Surrogate-model predictions

Task: estimate the estimated HSE06 result for a complex of a La atom occupying a Zr site and Mo at a Zr site in monoclinic ZrO2 [P21/c].
Answer: fixed-charge binding energy for La_Zr(-1) + Mo_Zr(-1) → La_Zr–Mo_Zr(-2) -0.03 eV